Machine-learning estimates, not calculations

| Formula | Method | Remark | Separation work [J/m^2] |
|---|---|---|---|
| P63/mmc Zr3Al3C5(0001) on P4mm BaTiO3(100) | ML-estimated r2SCAN+rVV10 | this method failed a lab check: work of separation | 2.62 |